Estimates, from a fitted model

# ML-estimated enthalpy of formation [eV/at.]
Co12 Os1 0.03
Al1 Ho3 O1 -1.5
Be2 O14 Ti3 Zn6 -2.5
Nd0.99Y0.01VO4 -3.2
HgBrF -1.1
K5PdAu3Cl18 -1.1
AlHS2 -0.9
Mg1 O4 Rb2 Si1 -2.8
F11 S1 Ti1 Tl1 -2.5
Cu1 S2 Ti1 -1.1
Hf1 Sc3 Se1 Si1 Te2 -1.3
H24 Ni1 Sb2 Se18 -0.15
F2 H2 O1 Zn1 -1.8
C7 Rh1 (Fm-3m) 0.29
Co1 Ir8 (I4/mmm) 0.02
YAl1.99Te1.01 -0.9